These calculated values have been blurred a little, so none is exact

## monoclinic HfO2 (P21/c), W–Sr complex (W_{Hf}–Sr_{Hf})
approximate HSE06 results
triple acceptor level (2-/3-) above Ev: 5.65 eV

## GaN, H–F complex (H_{i}–F_{i})
approximate HSE06 results
remark: F_i–H_i can rearrange into a lower defect
donor level (1+/0) above Ev: 0.13 eV